ML estimates for materials that may not exist (not simulated directly).

With ML-r²SCAN, we obtain for C2H5LiS (10-2) (P2_1/c, no. 14) (from the bulk band edges) an ionization energy of 4.84 eV.